Surrogate-model predictions

Al (111) (Fm-3m) on top of Nb3Au (100) (Pm-3n) was studied in ML-r2SCAN+rVV10, where its work of separation (WoS) equals 3.42 J/m².
Within ML-r2SCAN+rVV10, YbSi2 (10-11) (P6/mmm) on top of Zr5Ge3 (10-10) (P63/mcm) is found to have a work of separation (WoS) of 2.54 J/m².